Li9Ge4Mg5 (P-3m1)
functional: ML-r2SCAN
interband part of Im ε(ω) at a photon energy of 2 eV: 14.8

Hf2FeGe2Te3 (Pnma), F incorporated on the Te sublattice, under the most favorable growth conditions for the defect
functional: ML-r2SCAN+rVV10 with HSE06 band edges
remark: further charges may be stable
E_f(q = +1, EF = E_VBM): 1.59 eV